Estimates, from a fitted model

Table. ML-estimated lattice constant c [ångströms].
ZrH2As2O6 (P-3m1) = 7.08
Ba2Pr3Si3ClO12 (P6_3/m) = 6.76
Ba2Cs6MnI17 (I4/m) = 11.14
MgAg2C4N4 (P6_222) = 8.67
CsLaO8P2Tl2 (P-3m1) = 10.17
HfPd2Al3 (P6/mmm) = 4.780
YbB2Ir2 (I4/mmm) = 8.45
K2CuH4Br4O2 (P4_2/mnm) = 7.96
Br5C6H4Se4W2 (R-3) = 10.80
TmBPt2 (P6_222) = 7.06
Li3BiS3 (I41) = 9.53
La0.98Ho0.02H3O3 (P6_3/m) = 3.832
GdGe2Ir2 (I4/mmm) = 10.68
Nd3CoPrS7 (P6_3) = 8.08
BaSn2.89In0.11 (P6_3/mmc) = 10.18
CsGaNiF6 (P4_2/mnm) = 8.37
Ta0.85V0.15Ce6 (I4/mmm) = 8.62
FeAsSe3 (R-3) = 13.78
LiPrTe2 (R-3m) = 20.14
Ca4Tl2ZnCu2O10 (I4/mmm) = 18.77
RbSi2BO6 (I4_1/acd) = 13.12
BaNa2SiO4 (P6_3cm) = 7.36
LiCr2P2 (I4/mmm) = 9.25
Sr17Y14.4La1.6Zn8Hf4O57 (I4/m) = 8.12
DyF3Ge7 (R-3c) = 12.55
Rb3NaFeCl6 (R-3c) = 14.27
Cr2NiWN6 (R-3) = 10.85
BaZnFe (P6_3/mmc) = 9.80
Eu2B5F21 (P4_12_12) = 9.06
Ba3Mg3TeP2O14 (P321) = 6.45
MnAlGaTe4 (I-42m) = 11.59
Ca3CoTaS7 (I4/mmm) = 8.52